Estimates, from a fitted model

Table. ML-estimated electron effective mass [m₀].
Dy2Se3 [P21/m], 0.53
Na8ZrAs4, 0.48
Rh2Se3 [Pbcn, #60], 0.79
Sr0.99La0.01SnO3, 0.38
CaAgN, 0.26
Gd(CeS2)3, 1.4
K4BaSe3, 0.36
BeSnP2, 0.37
BeGeAs2 [I-42d], 0.35
HoZn3RhO6 [R-3m], 0.9
Cs2Ni3Sn4As2P6, 0.51
Sr5Ta2Cl2O9, 0.9
Ba2Cd3In4S10Se, 0.26
InGaCdO4, 0.21
BaMg2As2 [I4/mmm, #139], 0.43
CaO2, 1.3